Estimated by a model fitted to DFT

## P4/nmm BiOBr(001) on Cmcm InI(111)
ML-predicted r2SCAN+rVV10 results
W$_{sep}$: 0.25 J/m^2

## P63/mmc BaAgSb(0001) on C2/c Nb2O5(100)
ML-predicted r2SCAN+rVV10 results
W$_{sep}$: 0.78 J/m^2